# Values estimated by a neural network for materials that may not exist (not calculations)

With ML-r2SCAN, we obtain for LiLa₂Mg₁₆(112̄0) [R3m, No. 160] a workfunction of 3.53 eV. Calculations on the (Nb_As + As_Nb) defect complex in Nb₄AsS₈ [P6₃/mmc, No. 194] (charge: 0) with ML-r2SCAN yield a site-exchange energy for two neighboring atoms of 1.58 eV. Calculations on spinel MgIn₂S₄(100) grown on orthorhombic SrZrO₃(010) with ML-r²SCAN+rVV10 with HSE06 band edges yield a valence band offset ΔE_v (positive if lower in SrZrO₃) of 0.71 eV. With ML-r2SCAN, we obtain for YSc₃O₆ [P2₁/m, No. 11] an electron effective mass m* of 1.06 m_0.